Neural-network predictions for known or invented materials.

ML-r2SCAN with HSE06's shift predicts that amorphous Si0.43La0.33Sc0.24O1.715 (remark: a learned potential made the glass; this method failed a lab check) has a n at 633 nm of 1.83.